Values estimated by a neural network:

Calculations on a v_O⁰ center in LaO4Rb5 [Pmmn, no. 59] (O-rich conditions) with ML-r2SCAN yield an E_f of 4.8 eV.
Calculations on a neutral O vacancy in LaCaO3 [R-3c] (O-rich) with ML-r2SCAN yield an E_f of -0.2 eV.
With ML-r2SCAN, we obtain for a v_O⁰ center in BBiO3 [Pnma, no. 62] (O-rich conditions) an E_f of 4.7 eV.
Calculations on a v_Se⁰ center in Ag2GeSe4Zn [P-1, no. 2] (Se-rich conditions) with ML-r2SCAN+rVV10 yield an E_f of 1.7 eV.
With ML-r2SCAN+U, we obtain for a v_O⁰ center in CoHfLa2O6 [P2_1/c, no. 14] (O-rich conditions) an E_f of 6.5 eV.
Calculations on a v_Se⁰ center in NiSe2Zr6 [P-62m, no. 189] (Se-rich conditions) with ML-r2SCAN yield an E_f of 4.3 eV.
With ML-r2SCAN, we obtain for a v_K⁰ center in Ga21K16Se24Te3 [Cm, no. 8] (K-rich conditions) an E_f of 1.9 eV.
With ML-r2SCAN, we obtain for a v_Se⁰ center in Ag2GeO3SeSr [P1, no. 1] (Se-rich conditions) an E_f of 2.1 eV.